Calculated results with some random noise added

Within approximate HSE06, a B–O defect pair (B_{Si}–O_{C}) in 4H-SiC is found to have a trap level Et − Ev (+/0) of 3.03 eV.
An Al–F defect pair (Al_{Si}–F_{i}) in low quartz (SiO2) was studied in approximate HSE06 (remark: Al_Si–F_i(0) can rearrange into a lower defect; Al_Si–F_i can rearrange into a lower defect), where its trap level Et − Ev (+/0) equals 0.35 eV.
A Nb–Y defect pair (Nb_{Zr}–Y_{Zr}) in monoclinic ZrO2 was studied in approximate HSE06, where its pairing energy (energy released on pairing) for (Nb_{Zr}–Y_{Zr})^+ formed from Nb_{Zr}^+ + Y_{Zr}^0 equals -0.1 eV.
Within approximate HSE06, Al on Hf's site next to Sc on Hf's site in HfO2 [Pca21] (remark: the host may rearrange around Al_Hf–Sc_Hf(0)) is found to have a trap level Et − Ev (0/2−) of 1.49 eV.
A Li–S defect pair (Li_{Ga}–S_{O}) in β-Ga2O3 was studied in approximate HSE06, where its trap depth Ec − Et (2+/0) equals 1.38 eV.
A C–Cr defect pair (C_{Si}–Cr_{i}) in diamond cubic Si [Fd-3m, #227] was studied in approximate HSE06, where its pairing energy (energy released on pairing) for neutral pair from neutral constituents equals 0.66 eV.